Q: What does ML-HSE06 + spin-orbit coupling give for the junction between Al₀.₅₆₂₅Ga₀.₄₃₇₅As₀.₈₁₂₅P₀.₁₈₇₅ and GaAs₀.₀₆₂₅Sb₀.₉₃₇₅, (001) orientation, at the in-plane lattice constant of AlAs₀.₇₅P₀.₂₅ (remark: this method failed a lab check)?
A: The valence band discontinuity ΔE_v (positive if higher in Al₀.₅₆₂₅Ga₀.₄₃₇₅As₀.₈₁₂₅P₀.₁₈₇₅) is -1.52 eV.

Task: estimate the ML-r²SCAN+rVV10 result for VRh₃ (110) on a BiGaO₃ (001) substrate (remark: this method failed a lab check).
Answer: work of separation (WoS) 2.15 J m-2

Task: estimate the ML-r²SCAN+rVV10 result for scandium dissolved at low concentration in phosphorus (space group No. 64).
Answer: dissolution energy from the elemental solute -1.42 eV

Q: What does an ML model of a learned potential give for amorphous silicon strontium oxynitride (Si₀.₇₇Sr₀.₂₃O₁.₀₃₈N₀.₄₈₈)?
A: The specific mass is 3.09 g/cm3.

Q: What does ML-r2SCAN give for the (11-22) surface of BaNiO2 (space group P3121)?
A: The surface energy is 0.88 J m-2.

Task: estimate the ML-r2SCAN result for YRhBiO₆ (space group No. 163).
Answer: CBM effective mass 5.8 m_0

Task: estimate the ML-r2SCAN result for a-Si₀.₅₅B₀.₂₈P₀.₁₇Ox (remark: a learned potential made the glass).
Answer: low-frequency dielectric constant 3.87

Task: estimate the ML-HSE06 result for the (01-11) surface of Rb₂CeBr₆ (space group No. 164) (from the bulk band edges).
Answer: ionization energy 7.68 eV

Task: estimate the ML-r²SCAN+rVV10 with HSE06 band edges result for Ta₂N (11-2-1)/InGaAs₂ (100) [zincblende (110)] (remark: this method failed a lab check).
Answer: Schottky barrier to the conduction band -0.04 eV

Q: What does ML-RPBE give for the (10-13) surface of Sc₇GePt₆ (space group No. 194)?
A: The ΔE_O (RPBE) is -2.41 eV.

Task: estimate the ML-r²SCAN+rVV10 with HSE06 band edges result for BaAgP (10-10) grown on trigonal La₂O₃ (0001).
Answer: valence band discontinuity ΔE_v (positive if higher in BaAgP) 3.14 eV

Q: What does ML-r²SCAN and HSE06 give for Rb(O₂)Cl (space group No. 20)?
A: The total (electronic + ionic) dielectric constant is 5.29.

Q: What does ML-r²SCAN+rVV10 give for Na₃OsCl₆ (space group No. 12)?
A: The ΔE_f is -1.48 eV atom⁻¹.

Q: What does ML-r²SCAN+rVV10 give for a-Se₀.₄₅Sb₀.₃₄As₀.₁₅Te₀.₀₆ (remark: a learned potential made the glass)?
A: The formation energy is -0.10 eV atom⁻¹.

Q: What does ML-r²SCAN, quasi-harmonic to first order give for Ta12Al12Ni10Ag9B6N6 (space group P-3m1)?
A: The mean linear thermal expansion coefficient at 300 K from r2SCAN is 8.9 ppm/°C.

Q: What does ML-r2SCAN give for BiCu2IrO8 (space group Cmmm) (remark: without LO-TO splitting)?
A: The highest optical phonon frequency at Γ is 701 cm^-1.

Q: What does ML-RPBE give for the (321) surface of YTaO₂ (space group No. 217)?
A: The ΔE_H (RPBE) is -0.93 eV.

Task: estimate the ML-r²SCAN+rVV10 with HSE06 band edges result for a Ru (0001) contact to SnS monolayer (remark: this method failed a lab check).
Answer: Schottky barrier to the conduction band 0.82 eV

Task: estimate the ML-r²SCAN+rVV10 with HSE06 band edges result for PdCoO₂ (0001)/Bi₂Al₄O₉ (010) (remark: this method failed a lab check).
Answer: Schottky barrier to the conduction band 1.39 eV

Q: What does ML-r2SCAN give for amorphous Si37Ta31Y22Ti10 oxide (remark: a learned potential made the glass)?
A: The formation energy is -3.13 eV atom⁻¹.

Task: estimate the ML-r²SCAN+rVV10 with HSE06 band edges result for ThSe (100)/ZnSb₂O₆ (100) (remark: this method failed a lab check).
Answer: Schottky barrier to the conduction band -0.59 eV

Q: What does ML-r2SCAN give for (Sc,Zr)O_x-inserted amorphous SiO₂/HfO₂ (inserted cations: 75% Sc, 25% Zr) (remark: a learned potential made the glass; this method failed a lab check; the HfO2 is largely crystalline)?
A: The ΔV_th is -0.099 V.

Q: What does ML-r2SCAN give for W₁₁Cr₅ (space group No. 6)?
A: The ΔE_f is 0.14 eV atom⁻¹.

Task: estimate the ML-r²SCAN+rVV10 with HSE06 band edges result for interstitial Co in Cd5SeS4 (space group R3m) (in the growth that favours it most) (remark: further charges may be stable).
Answer: formation energy with the Fermi level at midgap 1.24 eV

Task: estimate the ML-r²SCAN+rVV10 result for a-In₀.₅₁Mg₀.₃₇Ge₀.₁₂Ox (remark: a learned potential made the glass).
Answer: Young's modulus of elasticity 111 GPa

Q: What does ML-r²SCAN+rVV10 give for the (01-12) surface of SiP₂Se₆ (space group No. 146)?
A: The ionization energy is 5.84 eV.

Task: estimate the ML-r²SCAN+rVV10 result for Sb₂Te₃ (0001) on a SnSb₂Te₄ (0001) substrate (remark: this method failed a lab check).
Answer: work of separation (WoS) 0.32 J m-2

Q: What does ML-r²SCAN+rVV10 give for LuSe₂ (space group No. 2)?
A: The κ_L (avg., isotopically pure, 300 K, r2SCAN-BTE) is 3.01 W/m·K.

Task: estimate the ML-r²SCAN+rVV10 result for bilayer TaNiTe₂ (remark: this method failed a lab check).
Answer: reversible work of separation per unit interface area 0.372 J m-2

Task: estimate the ML-r2SCAN result for Ba₃Sr₂₁In₃₂Ga₁₆ (space group No. 12).
Answer: bulk modulus B_0 38.5 GPa

Task: estimate the ML-PBEsol result for Zr₂WN₄ (space group No. 59).
Answer: bulk modulus B_0 255 GPa

Q: What does ML-LDA give for the (10-11) surface of V3RhLa2 (space group P63/mmc)?
A: The surface energy is 1.36 J m-2.